Estimates for ideal, clean interfaces

Calculations on P4_2/nmc HfO2 (100) covered by R-3 MgTiO3 (01-12) with ML-r2SCAN+rVV10 yield an ideal work of separation (W_sep) of 2.07 J/m².
Calculations on Pm-3m SrMg(110) on P4/mbm Nb3Si2(100) with ML-r2SCAN+rVV10 yield an ideal work of separation (W_sep) of 2.21 J/m².